Machine-learning estimates, not calculations

With ML-estimated HSE, we obtain for the C_O-Nb_Al complex in α-alumina in R-3c an E_b (positive if bound) for C_O•••••• + Nb_Al•• -> (C_O-Nb_Al)•••••••• of -3.27 eV.
With ML-HSE, we obtain for P on Al's site next to a vacancy of N in wurtzite AlN in P63mc an E_b (positive if bound) for P_Al•• + V_N• -> (P_Al-V_N)••• of -0.95 eV.
With ML-HSE, we obtain for Na on Si's site next to interstitial Li in diamond cubic Si in Fd-3m an E_b (positive if bound) for E_F at the CBM of 0.91 eV.
Calculations on W on Ga's site next to a vacancy of N in wurtzite GaN in P63mc with ML-HSE (remark: shallow levels aren't counted) yield a (3+/2+) thermodynamic transition level above the valence band edge of 1.05 eV.
With estimated HSE, we obtain for the Mg_Hf-Cr_i complex in monoclinic hafnium oxide in P21/c an E_b (positive if bound) for Mg_Hf′′ + Cr_i•••• -> (Mg_Hf-Cr_i)•• of 3.3 eV.
Calculations on the C_As-Co_i complex in cubic gallium arsenide with ML-predicted HSE yield an E_b (positive if bound) for neutral pair from neutral constituents of 1.82 eV.
With ML-predicted HSE, we obtain for Nb on Zr's site next to Nb on Zr's site in monoclinic ZrO2 in P21/c (remark: shallow levels aren't counted) an acceptor ionization energy (0/1−) of 4.4 eV.
With surrogate HSE, we obtain for the Sb_Ga-Li_i complex in monoclinic gallium oxide an E_b (positive if bound) for Sb_Ga× + Li_i• -> (Sb_Ga-Li_i)• of 0.17 eV.
Calculations on Ta_i diffusion in 4H-silicon carbide in P63mc (+2 charge state) with ML-predicted HSE yield a migration barrier of 2.27 eV.
With ML-HSE, we obtain for interstitial Fe next to interstitial Fe in beta-Si3N4 in P63/m an E_b (positive if bound) for neutral pair from neutral constituents of 0.82 eV.
Calculations on the P_Si-K_i complex in low quartz (silica) with surrogate HSE yield an E_b (positive if bound) for P_Si• + K_i• -> (P_Si-K_i)•• of -1.16 eV.
Calculations on Ge on Sc's site next to interstitial vanadium (V, which isn't a vacancy) in cubic Sc2O3 in Ia-3 with estimated HSE yield an E_b (positive if bound) for neutral pair from neutral constituents of 2.74 eV.